# Machine-learning estimates (not first-principles results)

Crystal & Theory & Interface energy [J/m2] \\
\hline
Nb$_{3}$Ga/CdZnTe$_{2}$ (110) metal-semiconductor junction & ML-DFT-r2SCAN & 0.84 \\
Nb3Ge on ZnO(000-1) & ML-DFT-r2SCAN & -1.54 \\
RhGa/CdS (000$\bar{1}$) metal-semiconductor junction & ML-DFT-r2SCAN & 0.97 \\
TaCr$_{2}$/AlN (10$\bar{1}$0) metal-semiconductor junction & ML-DFT-r2SCAN & 2.79 \\
LaIr$_{2}$/Cd$_{2}$SeTe (110) metal-semiconductor junction & ML-DFT-r2SCAN & -0.04 \\
HfB$_{2}$/InGaP$_{2}$ (001) metal-semiconductor junction & ML-DFT-r2SCAN & 1.45 \\
CoPt$_{3}$/Ge (110) metal-semiconductor junction & ML-DFT-r2SCAN & -0.55 \\
Y$_{2}$In/β-Ga$_{2}$O$_{3}$ ($\bar{2}$01) metal-semiconductor junction & ML-DFT-r2SCAN & -6.05 \\
YAs on ZnO(000-1) & ML-DFT-r2SCAN & -1.83 \\
Ga/AlGaSb$_{2}$ (110) metal-semiconductor junction & ML-DFT-r2SCAN & 0.63 \\
Ti$_{5}$Ge$_{3}$/6H-SiC (0001) metal-semiconductor junction & ML-DFT-r2SCAN & 2.00 \\
CaGe/InAs (100) metal-semiconductor junction & ML-DFT-r2SCAN & -0.43 \\